Approximate values: calculated results with some random noise added.

In the approximate r²SCAN description of Sn on Si's site next to a vacancy of Si in α-quartz SiO2 (P3221) (remark: Sn_Si–v_Si(0) may not be converged; Sn_Si–v_Si(-1) can rearrange into a lower defect; Sn_Si–v_Si can rearrange into a lower defect), the transition level above valence band (0/-1) is about 2.1 eV.
Approximate r²SCAN transition level above valence band (0/-1) for the point defect In_{Zr} in monoclinic ZrO2 (P21/c): 0.1 eV.
Applied to the (Hf_{Al}–F_{O}) defect complex in sapphire (Al2O3) (remark: some electrons of F_O–Hf_Al(-3) may be the host's own; some electrons of F_O–Hf_Al(-4) may be the host's own), approximate HSE gives the transition level above valence band (-3/-4) as about 8.1 eV.
At the approximate HSE level, the transition level above valence band (-1/-3) for the (Zn_{Al}–Ga_{Al}) defect complex in corundum (Al2O3) (remark: some electrons of Ga_Al–Zn_Al(-3) may be the host's own) is 7.97 eV.
The approximate r²SCAN number for the transition level above valence band (0/-1) of the point defect C_{N} in GaN is 0.3 eV.
[approximate HSE] The transition level above valence band (+5/+2) for the (N_{O}–F_{O}) defect complex in ZrSiO4 (I41/amd) (remark: F_O–N_O(+5) may not be converged; the host may rearrange around F_O–N_O(+5)) is 0.7 eV.
In the approximate HSE description of Al on Ga's site next to Mn on Ga's site in wurtzite GaN (P63mc), the transition level above valence band (0/-1) is 1.54 eV.
In approximate HSE, the transition level above valence band (0/-2) associated with the (H_{i}–B_{Ge}) defect complex in Ge (remark: at or just beyond a band edge in HSE06) is 0.6 eV.
With exchange and correlation described by approximate HSE, the transition level above valence band (+1/0) for the point defect Zr_{Al} in corundum (Al2O3) is about 6.35 eV.
